formula & symmetry & case & method & remark & result \\
\hline
F$_5$FeMg & Pba2 & - & ML-r2SCAN+U & - & electron effective mass m* 44 m_e \\
monolayer TiS3 on HfSiS & - & - & ML-r2SCAN+rVV10 & - & ideal work of separation (unrelaxed) 0.33 J/m2 \\
amorphous Ti45Ni42Al13 oxide & - & - & ML-r2SCAN+rVV10 & a learned potential made the glass & elastic modulus 123 GPa \\
bcc nickel & - & dilute Zn solute & ML-r2SCAN & - & E$_{sol}$ relative to the pure solute element -0.38 eV \\